| compound | symmetry | functional | shear modulus μ [GPa] |
|---|---|---|---|
| Hg2Ni3O8 | #12 | ML-r2SCAN+U | 42.3 |